Surrogate-model predictions

rocksalt magnesia, Se_O-Mg_O complex
functional: ML-predicted DFT-HSE06
remark: shallow levels aren't counted
transition level below conduction band (+4/+2): 3.99 eV

wurtzite AlN [P63mc], P on N's site next to interstitial H
functional: ML-estimated DFT-HSE06
remark: shallow levels aren't counted
transition level below conduction band (+3/+1): 5.5 eV

θ-Al2O3 [C2/m], interstitial H next to interstitial vanadium (V, which isn't a vacancy)
functional: ML-predicted DFT-HSE06
remark: shallow levels aren't counted
transition level below conduction band (+1/0): 2.15 eV

baddeleyite-type hafnium dioxide, Si_Hf-Be_Hf complex
functional: ML-predicted DFT-HSE06
remark: shallow levels aren't counted
transition level below conduction band (-3/-4): 0.26 eV

diamond cubic elemental silicon, Hᵢ-F_Si complex
functional: surrogate DFT-HSE06
remark: shallow levels aren't counted
transition level below conduction band (+1/0): 0.5 eV

beta-carborundum, Cuᵢ-Be_Si complex
functional: ML-predicted DFT-HSE06
remark: shallow levels aren't counted
transition level below conduction band (0/-1): 1.6 eV